Surrogate-model predictions for materials that may not exist (not simulated directly).

1. CH3Cl3Se (P2_1/c, monoclinic): ML-r2SCAN+rVV10 (remark: without LO-TO splitting) highest optical phonon frequency at Γ 3114 1/cm
2. MgHg2CdS4 (P-1): ML-r2SCAN and PBEsol+U high-frequency dielectric constant 6.77
3. (100) NaErCr2O8 surface (I-4, tetragonal): ML-DFT (r2SCAN) surface energy σ 0.56 J/m^2
4. Ba2Ca3As4 (Fm-3m, cubic): ML-r2SCAN+rVV10 hole effective mass mp* 1.58 m₀
5. orthorhombic Ni2Si (001)/cubic MgS (100) Schottky contact: ML-r2SCAN+rVV10 with HSE06 band edges (remark: this method failed a lab check) electron injection barrier 1.42 eV
6. Ba4Ga6O12S (I-43m): ML-DFT (r2SCAN) isotopically pure average lattice thermal conductivity at 300 K (r2SCAN, BTE) 1.21 W/(m K)
7. Cd2Bi2S5 (P-3m1, trigonal): ML-G0W0 with spin-orbit coupling predicted E_gap 1.26 eV
8. Y4PtAl3 (Pmm2): ML-DFT (r2SCAN) predicted E_gap 0.00 eV